| Compound | Space group | Case | Method | Remark | Result |
|---|---|---|---|---|---|
| SmP5Ag2 | I4/mmm, tetragonal | - | ML-r2SCAN | - | unscreened plasma frequency ω$_p$ from the r²SCAN functional 3.02 eV |
| K6Hf2PaS6Cl3 | P-31m | - | ML-r²SCAN+rVV10 | - | incompressibility 39.3 GPa |
| cubic LiAlCr$_4$S$_8$ | F$\bar{4}$3m | - | ML-HSE06 | - | predicted band-gap energy 2.38 eV |
| ZrPN3 | Cmcm, orthorhombic | (110) face | ML-PBEsol | - | valence band maximum below the vacuum level 5.99 eV |
| FeSnSbO6 | P42nm | I on O's site | ML-r²SCAN with HSE06 band edges | further charges may be stable | trap level E$_t$ − E$_v$ (0/+) 3.03 eV |
| RhSn$_2$/Si(111) Schottky junction, with interfacial C | - | - | ML-r²SCAN with HSE06 band edges | this method failed a lab check | Schottky barrier height for electrons 0.66 eV |
| amorphous Fe51Co19P21B9 | - | - | ML-r2SCAN | a learned potential made the glass | per-atom formation energy -0.13 eV per atom |
| tetragonal Ta$_4$Ru$_5$Si | P4/mmm | - | ML-r2SCAN | - | plasma frequency ω$_p$ 4.70 eV |
| rhombohedral Hf$_2$VB$_5$Ru | R$\bar{3}$c | - | ML-r2SCAN | - | E$_f$ -0.86 eV per atom |
| rhombohedral Li$_6$PtF$_{12}$ | R$\bar{3}$ | - | ML-r2SCAN | - | predicted band-gap energy 0.12 eV |
| monoclinic C$_{12}$H$_6$O$_3$ | C2/c | (100) surface | ML-r2SCAN | - | valence band maximum below the vacuum level 5.34 eV |
| tetragonal ScRuSn | I4/mmm | (001) surface | ML-r2SCAN | - | energy of hydrogen adsorption with the regularized-restored SCAN (r²SCAN) functional 0.28 eV |